Surrogate-model predictions

* Im-3m Nb(110) on Fd-3m Si(100): ML-predicted r²SCAN+rVV10 (remark: this method failed a lab check: work of separation) work of separation W<sub>sep</sub> 3.7 J/m²
* rhombohedral SrNiF<sub>6</sub>(10-10) on monoclinic TiS<sub>3</sub>(10-1): ML-predicted r²SCAN+rVV10 work of separation W<sub>sep</sub> 0.43 J/m²
* cubic SrPd<sub>2</sub>(110) on cubic MgPd(110): ML-predicted r²SCAN+rVV10 work of separation W<sub>sep</sub> 2.33 J/m²
* tetragonal CoSn<sub>2</sub>(110) on cubic ScB<sub>12</sub>(111): ML-predicted r²SCAN+rVV10 work of separation W<sub>sep</sub> 2.94 J/m²
* Cmcm ScSi(001) on P21/m ZrS3(001): ML-predicted r²SCAN+rVV10 (remark: this method failed a lab check: work of separation) work of separation W<sub>sep</sub> 1.41 J/m²
* orthorhombic Ta<sub>3</sub>S<sub>2</sub>(010) on cubic HoHg(100): ML-predicted r²SCAN+rVV10 work of separation W<sub>sep</sub> 2.18 J/m²
* trigonal Ti<sub>2</sub>O(10-10) on cubic Sc<sub>3</sub>InN(110): ML-predicted r²SCAN+rVV10 work of separation W<sub>sep</sub> 2.82 J/m²
* cubic NdZn(100) on cubic TbHg(110): ML-predicted r²SCAN+rVV10 work of separation W<sub>sep</sub> 2.5 J/m²